According to ML-r2SCAN+rVV10 with HSE06 band edges, TiN(001) on LaScO3(100) (orthorhombic perovskite structure) has a Schottky barrier Φ_n of 1.63 eV. At the ML-r²SCAN level, Cu9Sn8 in #42 shows an unscreened plasma frequency ω_p from the r²SCAN functional of 5.73 eV.